These notes report only estimates from a machine-learned model of what the named methods would give, not calculations or measurements. Some random noise has been added.

For an interstitial Au atom held at the B4V complex in Si (Fd-3m), the sequential binding energy (energy with which the preformed neutral cluster holds one further neutral interstitial) expected from ML-estimated HSE06 is 4.3 eV.
The ML-estimated HSE06 value of the incremental interstitial binding energy for Ag at an interstitial site trapped by a cluster of two Sb substituted next to a vacancy in Si (remark: all defects neutral) is 3.53 eV.
Note that the ML-estimated HSE06 attachment energy (one extra neutral interstitial joining a neutral cluster, positive if bound) for the complex formed when an interstitial Al atom joins a vacancy decorated with one P on adjacent substitutional sites in germanium is 5.25 eV.
Method: ML-estimated HSE06; property: defect-pair binding energy; structure: the 1NN complex of a substitutional O atom with substitutional Na in Ge (remark: all defects neutral); value: 2.77 eV.
